Approximate values from a learned model for possibly hypothetical materials (not calculations)

With ML-DFT-r2SCAN, we obtain for GaNiMn2 in I4/mmm a worst-axis ρ0λ of 16.4 ×10⁻¹⁶ Ω m². With ML-DFT-r2SCAN, we obtain for NiPt3Pd4 in C2/m a worst-axis ρ0λ of 10.3 ×10⁻¹⁶ Ω m².